Properties predicted by machine learning for possibly hypothetical materials (not first-principles results)

When RaNi2P4 (Immm) is calculated with ML-r²SCAN, the free-carrier plasma frequency is 3.42 eV.

We ran ML-r²SCAN on ZrAg<sub>2</sub>Ni<sub>9</sub> (R-3m) and found that its free-carrier plasma frequency is 3.41 eV.